Estimates for ideal, clean interfaces

compound & theory & remark & result \\
\hline
Ag(001)/V-terminated A15-type V$_{3}$Si(001) & ML-predicted r2SCAN+rVV10 & this method has passed no lab check, and failed one on pairs that react & interfacial cleavage energy 2.5 J/m2 \\
ScB$_{2}$(0001) [P6/mmm] on ScRh$_{3}$(110) [Pm-3m] & ML-predicted r2SCAN+rVV10 & - & work of separation (WoS) 5.33 J/m2 \\
SiTe$_{2}$(0001) [P-3m1] on InGaSb$_{2}$(100) [P-4m2] [zincblende (110)] & ML-predicted r2SCAN+rVV10 & this method failed a lab check: work of separation & work of separation (WoS) 0.24 J/m2 \\
CuAl$_{2}$(101) [I4/mcm] on V$_{3}$B$_{2}$(110) [P4/mbm] & ML-predicted r2SCAN+rVV10 & - & work of separation (WoS) 4.04 J/m2 \\
P42/mnm IrO2(110) on P63/mmc Sc2O2S(0001) & ML-predicted r2SCAN+rVV10 & this method failed a lab check: work of separation & work of separation (WoS) 1.13 J/m2 \\
Ta$_{4}$N$_{5}$(100) [I4/m] on TiSi$_{2}$(010) [Fddd] & ML-predicted r2SCAN+rVV10 & - & work of separation (WoS) 2.63 J/m2 \\
Fe(110) [Im-3m] on Cu$_{2}$CdSiTe$_{4}$(001) [I-42m] & ML-predicted r2SCAN+rVV10 & this method failed a lab check: work of separation & work of separation (WoS) 1.83 J/m2 \\
Al(111) [Fm-3m] on TiTe$_{2}$(0001) [P-3m1] & ML-predicted r2SCAN+rVV10 & - & work of separation (WoS) 0.61 J/m2 \\
Pt(100) [Fm-3m] on Gd$_{2}$BiO$_{2}$(101) [I4/mmm] & ML-predicted r2SCAN+rVV10 & - & work of separation (WoS) 2.73 J/m2 \\
AgI(110) [F-43m] on La$_{2}$TiO$_{5}$(100) [Pnma] & ML-predicted r2SCAN+rVV10 & - & work of separation (WoS) 0.63 J/m2 \\
PdGe(111) [Pnma] on NiAs(10-10) [P6$_{3}$/mmc] & ML-predicted r2SCAN+rVV10 & - & work of separation (WoS) 1.68 J/m2 \\
Ta$_{2}$AlC(0001) [P6$_{3}$/mmc] on GaN(10-10) [P6$_{3}$mc] & ML-predicted r2SCAN+rVV10 & this method failed a lab check: work of separation & work of separation (WoS) 3.99 J/m2 \\
BaS(100) [Fm-3m] on TaRuSb(110) [F-43m] & ML-predicted r2SCAN+rVV10 & - & work of separation (WoS) 0.95 J/m2 \\
MoSi$_{2}$(101) [I4/mmm] on Li(110) [Im-3m] & ML-predicted r2SCAN+rVV10 & - & work of separation (WoS) 2.38 J/m2 \\
Al(111) [Fm-3m] on Pd$_{2}$Ge(11-21) [P-62m] & ML-predicted r2SCAN+rVV10 & - & work of separation (WoS) 2.64 J/m2 \\
SrTiO$_{3}$(100) [Pm-3m] on GeO$_{2}$(100) [P4$_{2}$/mnm] & ML-predicted r2SCAN+rVV10 & - & work of separation (WoS) 0.88 J/m2 \\
PtSi(101) [Pnma] on HfSiO$_{4}$(101) [I4$_{1}$/amd] & ML-predicted r2SCAN+rVV10 & this method failed a lab check: work of separation & work of separation (WoS) 1.14 J/m2 \\
La(001)/rock salt-type NbN(110) & ML-predicted r2SCAN+rVV10 & this method has passed no lab check, and failed one on pairs that react & interfacial cleavage energy 3.08 J/m2 \\
Mg(0001)/rock salt-type NaCl(110) & ML-predicted r2SCAN+rVV10 & this method failed a lab check: a work of adhesion's change between two substrates & interfacial cleavage energy 0.33 J/m2 \\
Y(0001)/rhenium diboride-type ReB$_{2}$(10−10) & ML-predicted r2SCAN+rVV10 & this method has passed no lab check, and failed one on pairs that react & interfacial cleavage energy 4.01 J/m2 \\
Ba$_{2}$Nb$_{5}$O$_{9}$(001) [P4/mmm] on Bi(01-12) [R-3m] & ML-predicted r2SCAN+rVV10 & - & work of separation (WoS) 0.87 J/m2 \\
Bi$_{2}$Ru$_{2}$O$_{7}$(100) [Fd-3m] on MoO$_{2}$(001) [P4$_{2}$/mnm] & ML-predicted r2SCAN+rVV10 & - & work of separation (WoS) 2.55 J/m2 \\
Fdd2 Y3Ge5(010) on P4/mbm Nb3B2(110) & ML-predicted r2SCAN+rVV10 & - & work of separation (WoS) 2.94 J/m2 \\
YPt$_{2}$(111) [Fd-3m] on BaSiO$_{3}$(001) [P2$_{1}$2$_{1}$2$_{1}$] & ML-predicted r2SCAN+rVV10 & this method failed a lab check: work of separation & work of separation (WoS) 1.47 J/m2 \\
HfIr$_{3}$(111) [Pm-3m] on CoGe(100) [C2/m] & ML-predicted r2SCAN+rVV10 & - & work of separation (WoS) 3.98 J/m2 \\
Pm-3n Nb3Ge(110) on C2/m TaSb2(001) & ML-predicted r2SCAN+rVV10 & - & work of separation (WoS) 3.48 J/m2 \\
Tc(0001) [P6$_{3}$/mmc] on Mo$_{3}$Si(111) [Pm-3n] & ML-predicted r2SCAN+rVV10 & - & work of separation (WoS) 5.41 J/m2 \\
LaGa$_{2}$(0001) [P6/mmm] on AgAlTe$_{2}$(110) [I-42d] & ML-predicted r2SCAN+rVV10 & this method failed a lab check: work of separation & work of separation (WoS) 1.75 J/m2 \\
Pt3Sn(111) on SrMoO4(001) (scheelite structure) & ML-predicted r2SCAN+rVV10 & this method failed a lab check: a work of adhesion's change between two substrates & interfacial cleavage energy 0.7 J/m2 \\
Pnma Ir2Si(010) on Fm-3m NbC(100) & ML-predicted r2SCAN+rVV10 & - & work of separation (WoS) 3.05 J/m2 \\
Cmcm YGe3(001) on P6/mmm YSi2(10-10) & ML-predicted r2SCAN+rVV10 & - & work of separation (WoS) 1.61 J/m2 \\
ScNiBi(100) [F-43m] on GeO$_{2}$(100) [P4$_{2}$/mnm] & ML-predicted r2SCAN+rVV10 & - & work of separation (WoS) 1.67 J/m2 \\